## rhombohedral SnSb$_2$Te$_4$ [R$\bar{3}$m, No. 166]
ML-r2SCAN+rVV10 results
minimum lattice thermal conductivity: 0.379 W/(m K)